Estimates for ideal, clean interfaces

Crystal	Functional	Remark	Work of separation [J/m2]
YPt₂ (110) on a Na₂O (110) substrate	ML-predicted r²SCAN+rVV10	this method failed a lab check: work of separation	1.96
Pt₂Ge₃ (201) on a Li (100) substrate	ML-predicted r²SCAN+rVV10	-	2.23